Surrogate-model predictions

We ran surrogate HSE06 on a complex of a V_Hf vacancy and an extra, interstitial N atom in monoclinic HfO2 and found that its charge-conserving binding energy for v_Hf(-4) + N_i(+2) → v_Hf–N_i(-2) is 4.74 eV.
We ran ML-HSE06 on P on N's site next to interstitial O in wurtzite GaN (space group P63mc) and found that its complex binding energy, P_N(+1) + O_i(+1) + h⁺ → P_N–O_i(+3) is 2.08 eV.
We ran surrogate HSE06 on the first-neighbour pair formed by N substituting for Si and one Ag atom in place of a host Si atom in silicon and found that its pair binding energy at total charge 0 is 1.88 eV.
When the Na interstitial and a vacant Te site on neighbouring sites in zinc-blende ZnTe is calculated with ML-estimated HSE06, the pair binding energy at total charge +3 is -0.53 eV.
When Se on N's site next to Zn on B's site in hexagonal BN is calculated with surrogate HSE06, the binding energy when E_F lies at the conduction band's bottom is 0.75 eV.
When a Cl atom at an interstitial site beside substitutional Cd on the In sublattice in zinc-blende InP (space group F-43m) is calculated with ML-estimated HSE06, the equilibrium binding energy at the conduction band's bottom is -0.16 eV.
When B on the In site paired with F at an O site in bixbyite In2O3 (space group Ia-3) is calculated with surrogate HSE06, the binding energy at E_F = mid-gap is 0.62 eV.
We ran ML-HSE06 on the nearest-neighbour pair of F at a site normally held by O and C at an interstitial site in rutile TiO2 and found that its energy gain upon F_O(+1) + C_i(+4) → F_O–C_i(+5) is -0.05 eV.